P21/c La2Si2O7(001) on Fm-3m Rb2TeCl6(111) was studied in ML-r²SCAN+rVV10 with HSE06 band edges, where its hole barrier from La2Si2O7 into Rb2TeCl6 equals -0.5 eV.

InVO4(001) with a Rh(110) overlayer was studied in ML-r²SCAN+rVV10 (remark: this method failed a lab check), where its ideal work of separation equals 1.8 J/m2.